Estimates from a network trained on simulations for possibly hypothetical materials.

With ML-r2SCAN, we obtain for a (100)-oriented surface of Pr4GeTe3 in I4/mmm an electron work function of 3.0 eV.

With ML-r2SCAN+rVV10, we obtain for a (100)-oriented surface of magnesium beryllium selenide (MgBe2Se3) in Cmc2_1 a specific surface energy of 0.5 J m⁻².

Calculations on calcium yttrium hafnium telluride (CaY2HfTe6) in C2/m with ML-r2SCAN+rVV10 yield a r2SCAN-BTE orientationally averaged lattice thermal conductivity at 300 K in the isotopically pure limit of 2.4 W/m·K.

With ML-r2SCAN+rVV10 with HSE06 band edges, we obtain for a Mg antisite on the Ga site in magnesium gallium selenide in R-3m (remark: further charges may be stable) a (-1/0) CTL above the VBM of 0.4 eV.